Estimates, from a fitted model

ML-estimated band gap [electron-volts]
CsRb$_2$PdF$_5$ (P4/mbm), 3.3
Rb$_2$PtSe$_2$, 1.6
Rb2ZnSi3Se8, 3.0
K2As3CuSe6 (C2/c), 1.4
BaPd(NbO$_3$)$_4$, 2.1
Cs$_2$NaHoH$_6$, 3.9
Zn0.6Be0.4GeN2, 3.7
Tl$_2$Hg$_{2.98}$Mn$_{0.02}$Se$_4$, 1.5
LaAl3Se6, 2.6
NdDyS$_3$ (Pnma), 2.3
Cs$_2$Zn$_{1.61}$Hg$_{4.39}$S$_7$, 2.0
Tb$_2$Sn$_{1.9}$Pb$_{0.1}$O$_7$, 4.4
Cs$_3$Sn$_2$TeCl$_{11}$, 2.8
KGdSiO4 (Pnma), 6.4
Ba2SiSe4, 3.0
NaRuO$_3$ (Pnma), 0.07